Estimates, from a fitted model

# ML-estimated band gap [eV]; ML-estimated bulk modulus [GPa]; ML-estimated Debye characteristic temperature [K]; ML-estimated total thermal conductivity [W/(m K)]; ML-estimated static dielectric constant
KTmCdSe3 is 2.51 30 185 1.15 11.7
Ge0.06BP0.94 is 2.05 160 913 124 9.5
Cs2Hg3Te4 is 1.82 19 110 0.321 13.4
Cs0.97K0.03Ag5Se3 is 0.82 38 148 0.190 14.8
Mg4SiS6 is 4.30 58 410 2.32 9.4
Rb3Ag4B7O14 is 3.32 44 276 1.64 6.4
Gd0.9Ca0.1N (No. 225) is 1.41 150 425 4.48 43.1
AsNdSZn is 1.36 71 299 2.02 20.5
SrInGaTe4 (No. 82) is 1.22 25 167 0.79 12.7
TlCeTe1.8S0.2 is 1.08 32 151 0.64 21.3
Sb2As3Se9 is 1.38 24 171 0.84 44.4
CsSmSi0.94Sn0.06S4 is 3.39 25 206 0.83 10.7
InAl0.94Mn0.06Zn2S5 is 3.20 61 299 2.46 9.9
Ba3Sn0.39Bi2.61Se8 is 0.82 39 182 0.465 54
P21/c Na2.8Rb0.2AlH6 is 4.09 29 482 2.74 8.5
EuNi2SnSe4 is 0.86 57 215 1.03 21.3
MgF0.8Cl1.2 is 8.34 44 394 5.8 6.0
In3LiRb2S6 is 3.14 30 219 1.49 8.7
LaAgSe2 is 1.74 56 215 0.92 18.2
Ca12Ge17(B4O29)2 is 5.46 120 505 2.44 11.4
Ca2.8Eu0.001MgGe0.199O6 is 4.46 110 537 3.09 10.7
C0.148Ge0.592V0.21O2 is 3.54 48 391 3.03 8.2
Sc0.2Ga0.8N is 3.56 180 584 15.4 11.6
Cu2AsBrSe4 is 1.26 41 213 1.37 12.7
MnAgAuGeS4 is 2.11 60 210 0.55 10.1
Ba3TiTe5 (No. 140) is 0.68 28 166 0.56 16.9
MnNb2Bi4PdS13 is 0.76 42 215 0.99 37.8
LiHo0.2Sb0.8Te2 is 0.38 30 187 0.66 47.7
Cs3Ca3AlAs4 is 1.38 25 175 0.93 13.1
Zn0.12Co0.88OP0.02 is 2.78 180 489 4.90 15.1
LiI0.3Br0.7 is 6.38 24 228 0.96 13.5
Tl0.4Rb1.6In2SeS3 is 2.50 24 175 0.62 10.6